Read every value below as a machine-learned estimate of what the stated method would give, not as a calculation or measurement. Some random noise has been added.

The ML-HSE06 prediction for the defect-defect binding energy of an extra Ta atom on the monolayer as a nearest neighbour of an extra Sc atom on the monolayer in monolayer MoTe2 (remark: all defects neutral) is 0.3 eV.
If you need the pair binding energy for Y occupying one Ge site and Na on the Si sublattice in adjacent positions in the SiGe (F-43m) lattice (remark: all defects neutral), ML-HSE06 gives 3.5 eV.
Result for substitutional Ga on the Si site at an interface site in the Ca/Si(110) stack (remark: an idealized interface), ML-r2SCAN level, interfacial dopant segregation energy: -0.83 eV.
Going by ML-r2SCAN, the interfacial segregation energy (energy at the preferred interface site, taking the semiconductor interior as zero) for Ni at an interstitial site at an interface site in the Mo3Ge/Ge(001) stack (remark: an idealized interface) should be about -2.41 eV.
We report the ML-r2SCAN interfacial work of separation (both surfaces relaxed, impurity retained by the one that binds it more strongly) for the TiAl(101)/CaZrO3(001) (orthorhombic perovskite structure) boundary decorated with O impurities at 5.4e14 cm⁻² (remark: not checked against measurements) as about 1.2 J/m².
